Machine-learning estimates, not calculations

[ML-estimated HSE06] wurtzite AlN, nearest-neighbour pair of an empty Al lattice site and one Nb atom in place of a host Al atom: pair binding energy at total charge 0 = 2.93 eV
[surrogate HSE06] diamond cubic Si, Se_Si-Na_i pair: binding energy of the +2 complex = -0.21 eV